Estimated by a model fitted to DFT

GaSb, interstitial Pt diffusion, neutral charge state; surrogate DFT-r2SCAN; migration barrier: 0.48 eV